Estimates, from a fitted model

For each compound: ML-estimated band-gap energy [eV]; ML-estimated Debye temperature [K]
Sn3ZnCs2S8 2.77, 188
Bi1.94Y0.06S3 1.19, 197
Si3Pd5Cl22 2.27, 156
Zn2.64Sn0.36O4 2.92, 432
Rb2AgBi0.7Sb0.3Br6 2.10, 140
MnSnN2 1.32, 476
NaTi2CoO6 1.81, 570
ordered In0.75Ga0.25N 1.29, 432
Sr2Sc2O5 5.36, 466
NiO0.15S0.85 0.62, 373
O0.9Co0.1 2.41, 264
Ni0.13Fe1.87O3 2.12, 575
Pb2SnSb0.3Nb0.7O6.5 3.32, 303
NaBiP2S6 2.00, 218
HgNdCsO3 3.34, 209
P2Pb7.4Zn0.6O13 3.17, 213
I4HgF6 2.26, 133
Os2Sr2O7 0.22, 402
Li0.4EuCu0.6PSe4 1.76, 194
RbGaSe2 2.71, 174
GaP0.15Sb0.85 0.79, 285
Sn0.99In0.02Ga0.02Te0.25S0.75 (Fm-3m) 0.77, 200
Ga0.11B0.89P 2.08, 848
Hg3Rb2Se4 (Ibam) 1.98, 131
OsBiO4 0.12, 335
Ag2BeGeS4 2.89, 287
ZnSr2RbPSe6 2.60, 192
CdLi6Br8 5.53, 206
Ag(Cr3O4)2 (R-3) 2.41, 512
SnCa3Se4 1.79, 272
InPrCl6 4.60, 198
Al1.92Fe0.08O3 4.79, 919